Properties predicted by machine learning (not first-principles results):

We ran ML-r2SCAN on MgNiS2 (C2/m) and found that its bulk modulus B is 88 GPa.

When a Li (110) coating on B-terminated ScB2 (0001) (aluminium diboride structure) is calculated with ML-r²SCAN+rVV10 (remark: this method failed a lab check), the work of separation W_sep is 3.93 J/m2.

We ran ML-RPBE on Ag2GaTe3 (11-1) (Cc) and found that its CO adsorption energy (RPBE) is -0.16 eV.

We ran ML-G0W0 with spin-orbit coupling on Ag2Cd2SiSeS4 (P1) and found that its estimated energy band gap is 2.29 eV.

When ordered HgAs1.5P0.5 (Pm) is calculated with ML-r2SCAN, the estimated energy band gap is 0.00 eV.

We ran ML-r²SCAN+rVV10 on the (100) surface of Na13Ag2 (P-1) and found that its electron work function is 2.74 eV.

We ran ML-HSE06 on Ba2LaHO3 (P4/nmm) and found that its estimated energy band gap is 3.93 eV.

When the Ti0.6In0.4O1.8/GaN insulator-semiconductor interface is calculated with ML-r²SCAN with hybrid band edges (remark: a learned potential made the glass; this method failed a lab check), the Ec(Ti0.6In0.4O1.8) - Ec(GaN) is 0.39 eV.